Surrogate-model predictions for materials that may not exist (not calculations).

ML-r²SCAN+rVV10 run on P6/mmm ThNi2(10-10) on P-4m2 CdZnTe2(112) [zincblende (110)] (remark: this method failed a lab check) finished: interface separation energy = 2.12 J/m²
ML-r2SCAN run on hexagonal BaPd6Si4 in P-6m2 finished: heat of formation = -0.66 eV per atom
ML-r2SCAN run on trigonal MgTiTeO6 in P-31c, for T = 300 K finished: isotopically pure lattice thermal conductivity = 6.5 W/m-K
ML-r2SCAN run on Li2CdSiTe4 in P21/c finished: predicted electronic band gap = 1.88 eV
an ML model of an optimally tuned hybrid with spin-orbit coupling run on triclinic Na6GaNb3Ge6O24 in P1 finished: predicted electronic band gap = 5.91 eV
ML-r2SCAN run on Gd/diamond (110) metal-semiconductor junction finished: energy per unit interface area = 2.57 J/m²
ML-r2SCAN run on monoclinic Lu9Ti6C14 in C2/m finished: elastic shear modulus = 106 GPa
ML-r²SCAN+U run on (101) orthorhombic Ti2FeCoGe2O10 surface in Pnnm finished: ionisation energy = 5.05 eV